Estimates for ideal, clean interfaces

## AuBr(001) [P42/ncm] on top of MgTa2O6(100) [P42/mnm]
surrogate r2SCAN+rVV10 results
work of separation W_sep: 0.2 J/m2

## R-3m PdCoO2(01-12) on Fm-3m SrF2(110)
surrogate r2SCAN+rVV10 results
remark: this method failed a lab check: work of separation
work of separation W_sep: 0.7 J/m2

## Fm-3m Al(100) on Cmce CoGe2(110)
surrogate r2SCAN+rVV10 results
work of separation W_sep: 2.7 J/m2

## CdSe(11-20) [P63mc] on top of Ba2OTe(001) [P4/nmm]
surrogate r2SCAN+rVV10 results
work of separation W_sep: 0.5 J/m2

## Im-3m Mo(110) on Fm-3m ThGe(100)
surrogate r2SCAN+rVV10 results
work of separation W_sep: 3.2 J/m2

## YNi2(111) [Fd-3m] on top of LiI(100) [Fm-3m]
surrogate r2SCAN+rVV10 results
remark: this method failed a lab check: work of separation
work of separation W_sep: 1 J/m2

## RhF3(01-12) [R-3c] on top of Ta2O5(100) [C2/c]
surrogate r2SCAN+rVV10 results
work of separation W_sep: 1.5 J/m2

## Rh2P(110) [Fm-3m] on top of LaZn5(0001) [P6/mmm]
surrogate r2SCAN+rVV10 results
work of separation W_sep: 3 J/m2

## W2C(010) [Pbcn] on top of NiGe(011) [Pnma]
surrogate r2SCAN+rVV10 results
work of separation W_sep: 3.3 J/m2

## InTaO4(010) covered by Os(0001)
surrogate r2SCAN+rVV10 results
remark: this method failed a lab check: a work of adhesion's change between two substrates
work of separation W_sep: 1.9 J/m2

## YPt2(111) [Fd-3m] on top of Be2C(111) [Fm-3m]
surrogate r2SCAN+rVV10 results
remark: this method failed a lab check: work of separation
work of separation W_sep: 2 J/m2

## Ni(100) [Fm-3m] on top of CdF2(110) [Fm-3m]
surrogate r2SCAN+rVV10 results
remark: this method failed a lab check: work of separation
work of separation W_sep: 1.3 J/m2